crystal	symmetry	method	shear modulus [GPa]
Fe4Mo3O15	R3, no. 146	ML-r²SCAN+U	26.3